Estimates for ideal, clean interfaces

We ran surrogate r²SCAN+rVV10 on P-3m1 Cs2PtC2(10-10) on P4bm Ba2TiSi2O8(100) and found that its work of separation is 0.46 J m⁻².